Machine-learning estimates, not calculations

With ML-estimated HSE06, we obtain for a scandium atom occupying a hafnium site next to tin at a hafnium site in o-HfO2 (space group Pca21) a binding energy of the 0 complex of 0.08 eV.